Machine-learning estimates, not calculations

ML-r2SCAN+rVV10 predicts that Im-3m Cr(100) on F-43m AgI(100) (remark: this method failed a lab check: work of separation) has a work of separation (WoS) of 1.3 J m⁻².
ML-r2SCAN+rVV10 predicts that hexagonal Co(0001) deposited on LiGa(111) has a work of separation (WoS) of 2.48 J m⁻².
ML-r2SCAN+rVV10 predicts that LaYO$_{3}$(100) deposited on B$_{6}$P(10$\bar{1}$1) has a work of separation (WoS) of 2.62 J m⁻².
ML-r2SCAN+rVV10 gives FeNi(100) deposited on Cu$_{2}$CdSiTe$_{4}$(110) (remark: this method failed a lab check: work of separation) a work of separation (WoS) of 1.77 J m⁻².
ML-r2SCAN+rVV10 predicts that trigonal Pr$_{2}$O$_{3}$(0001) deposited on Bi$_{2}$O$_{2}$Se(101) has a work of separation (WoS) of 0.64 J m⁻².
ML-r2SCAN+rVV10 predicts that P63/mmc Co(10-11) on Fm-3m Cu(111) has a work of separation (WoS) of 3.87 J m⁻².
ML-r2SCAN+rVV10 gives Pt$_{3}$Ge(112) deposited on LaCuO$_{3}$(11$\bar{2}$0) a work of separation (WoS) of 2.35 J m⁻².
ML-r2SCAN+rVV10 predicts that PdGe(101) deposited on Fe(110) has a work of separation (WoS) of 3.65 J m⁻².
ML-r2SCAN+rVV10 predicts that NiSb$_{2}$(010) deposited on Sc$_{3}$InN(100) has a work of separation (WoS) of 1.95 J m⁻².
ML-r2SCAN+rVV10 gives ZrSiS(001) deposited on cubic C(110) (remark: this method failed a lab check: work of separation) a work of separation (WoS) of 1.46 J m⁻².
ML-r2SCAN+rVV10 gives Co$_{2}$MnSi(211) deposited on Ti$_{3}$Al(0001) a work of separation (WoS) of 4.62 J m⁻².
ML-r2SCAN+rVV10 predicts that Ti(10$\bar{1}$1) deposited on ScS(100) has a work of separation (WoS) of 2.12 J m⁻².